Machine-learning estimates, not calculations

1. InGaZnO4 [P2/m], Hf_Ga–Mn_Ga complex, chemically ordered alloy: ML-predicted HSE06 binding energy of the complex for Hf_Ga^+1 + Mn_Ga^0 -> (Hf_Ga-Mn_Ga)^+1 (positive means attraction) 0.2 eV
2. rhombohedral LaAlO3 [R-3c], W on La's site next to W on La's site: ML-predicted HSE06 binding energy of the complex for neutral pair from neutral constituents (positive means attraction) 1.19 eV
3. 4H-SiC [P6_3mc], P_C–Cr_i complex: ML-estimated HSE06 binding energy of the complex for P_C^+1 + Cr_i^+1 -> (P_C-Cr_i)^+2 (positive means attraction) -0.42 eV
4. c-BAs, Cl_As–Sn_B complex: surrogate HSE06 binding energy of the complex for Cl_As^0 + Sn_B^+1 + 2 e⁻ -> (Cl_As-Sn_B)^-1 (positive means attraction) 1.2 eV
5. tetragonal SrTiO3, Ta_Ti–Cu_i complex: estimated HSE06 binding energy of the complex for Fermi level at the conduction band minimum (positive means attraction) -0.08 eV
6. α-Al2O3 [R-3c], Ta_Al–H_i complex: estimated HSE06 binding energy of the complex for neutral pair from neutral constituents (positive means attraction) 3.27 eV
7. zinc-blende GaSb [F-43m], C on Sb's site next to interstitial N: ML-predicted HSE06 binding energy of the complex for Fermi level at the valence band maximum (positive means attraction) 1.07 eV
8. zinc-blende ZnSe [F-43m], Be on Zn's site next to In on Zn's site: ML-predicted HSE06 binding energy of the complex for Fermi level at the valence band maximum (positive means attraction) 0.1 eV
9. wurtzite AlN [P63mc], Mo on Al's site next to Ti on Al's site: estimated HSE06 binding energy of the complex for Mo_Al^-1 + Ti_Al^0 -> (Mo_Al-Ti_Al)^-1 (positive means attraction) 0.74 eV
10. rocksalt MgO, In_Mg–In_Mg complex: ML-HSE06 binding energy of the complex for neutral pair from neutral constituents (positive means attraction) 0.22 eV
11. zinc-blende ZnS [F-43m], P on Zn's site next to interstitial F: surrogate HSE06 binding energy of the complex for Fermi level at the valence band maximum (positive means attraction) 0.21 eV
12. monoclinic Ga2O3, Ca_Ga–Co_i complex: ML-predicted HSE06 binding energy of the complex for Fermi level in the middle of the gap (positive means attraction) 0.99 eV
13. monoclinic ZrO2 [P2_1/c], S_O–Cl_i complex: ML-HSE06 binding energy of the complex for S_O^0 + Cl_i^+1 -> (S_O-Cl_i)^+1 (positive means attraction) 0.73 eV
14. diamond cubic Si, F_i–Fe_i complex: ML-HSE06 binding energy of the complex for F_i^-1 + Fe_i^+1 -> (F_i-Fe_i)^0 (positive means attraction) 1 eV
15. cubic BN, P_N–Si_B complex: ML-HSE06 binding energy of the complex for P_N^0 + Si_B^-1 -> (P_N-Si_B)^-1 (positive means attraction) 0.91 eV
16. baddeleyite-type HfO2, Vac_Hf–Ni_i complex: surrogate HSE06 binding energy of the complex for neutral pair from neutral constituents (positive means attraction) 5.69 eV
17. 2H-MoS2 [P63/mmc], Sc on Mo's site next to Zr on Mo's site: estimated HSE06 binding energy of the complex for neutral pair from neutral constituents (positive means attraction) 0.01 eV
18. zinc-blende SiGe [F-43m], Mg on Si's site next to interstitial O, an ordered alloy: surrogate HSE06 binding energy of the complex for Mg_Si^-1 + O_i^0 -> (Mg_Si-O_i)^-1 (positive means attraction) 0.49 eV
19. cuprite Cu2O, Nb_Cu–Mn_i complex: ML-HSE06 binding energy of the complex for neutral pair from neutral constituents (positive means attraction) 0.83 eV
20. diamond-cubic Ge, In_Ge–Zn_Ge complex: ML-estimated HSE06 binding energy of the complex for In_Ge^-1 + Zn_Ge^-2 + 2 h⁺ -> (In_Ge-Zn_Ge)^-1 (positive means attraction) 0.06 eV
21. wurtzite ZnO [P6_3mc], Cl_O–Ti_Zn complex: ML-HSE06 binding energy of the complex for neutral pair from neutral constituents (positive means attraction) -0.77 eV
22. wurtzite GaN, Ag_Ga–Sc_Ga complex: ML-estimated HSE06 binding energy of the complex for Ag_Ga^-1 + Sc_Ga^0 -> (Ag_Ga-Sc_Ga)^-1 (positive means attraction) 0.09 eV
23. anatase (TiO2), Ag_Ti–Mg_Ti complex: estimated HSE06 binding energy of the complex for neutral pair from neutral constituents (positive means attraction) 0.75 eV
24. zincblende InP [F-43m], Si_In–O_i complex: surrogate HSE06 binding energy of the complex for Fermi level at the valence band maximum (positive means attraction) 0.45 eV
25. C [Fd-3m], P_C–Co_i complex: estimated HSE06 binding energy of the complex for neutral pair from neutral constituents (positive means attraction) 1.89 eV
26. alpha-quartz SiO2 [P3221], As on Si's site next to Zn on Si's site: surrogate HSE06 binding energy of the complex for neutral pair from neutral constituents (positive means attraction) 4.25 eV
27. fluorite CaF2, Cl_F–I_F complex: surrogate HSE06 binding energy of the complex for neutral pair from neutral constituents (positive means attraction) 0.74 eV
28. ZnTe [F-43m], Cl_Te–Y_Zn complex: estimated HSE06 binding energy of the complex for Cl_Te^+1 + Y_Zn^+1 -> (Cl_Te-Y_Zn)^+2 (positive means attraction) 0.11 eV
29. tetragonal rutile SnO2, Mn_i–Na_i complex: surrogate HSE06 binding energy of the complex for Fermi level at the valence band maximum (positive means attraction) -1.16 eV
30. rutile GeO2 [P42/mnm], Mg on Ge's site next to interstitial N: ML-HSE06 binding energy of the complex for Mg_Ge^-2 + N_i^-1 -> (Mg_Ge-N_i)^-3 (positive means attraction) -0.69 eV
31. ZB GaAs, N_As–Co_i complex: ML-estimated HSE06 binding energy of the complex for Fermi level at the valence band maximum (positive means attraction) 0.09 eV
32. zincblende GaP [F-43m], Be_Ga–S_P complex: ML-HSE06 binding energy of the complex for neutral pair from neutral constituents (positive means attraction) 2.86 eV